At the ML-DFT (r2SCAN) level, Bi-Te-O glass (cation ratio Bi:Te = 54:46) (remark: a learned potential made the glass) shows a static dielectric constant of 26.3.